Approximate values: calculated results with some random noise added.

The approximate DFT (r2SCAN) number for the ΔE_seg (deepest site) of Rh-doped Al at 900 K is -0.61 eV.
Density functional theory with approximate r2SCAN+rVV10 with HSE06 band edges puts the CBO (Cr2O3 relative to MgAl2C2) for MgAl2C2(0001) with a Cr2O3(0001) overlayer at about -1.0 eV.
Entry for the complex formed by zinc-site gallium and zinc-site silicon in zincite (OZn): approximate hybrid DFT (HSE06) association energy for neutral defects (isolated defects minus complex) = -0.89 eV.
The VBO (InP relative to InAs0.75P0.25) that approximate HSE06+SOC assigns to the InP/InAs0.75P0.25 heterojunction, coherently strained to (110)-oriented In0.5625Al0.4375As is about -0.44 eV.
The predicted segregation energy E_seg from the Si0.5Ge0.5 interior for Se in place of Ge or Si at the interface of Si0.5Ge0.5 on Si(111) (1.95×10¹⁴ per cm²) (remark: the alloy is an ordered stand-in), using approximate hybrid DFT (HSE06), is about -0.03 eV.
Applied to La on Zr's site next to W on Hf's site in HfZrO4 (Pc, an ordered alloy), approximate hybrid DFT (HSE06) gives the (2−/−) defect level below the bottom of the conduction band as 0.8 eV.
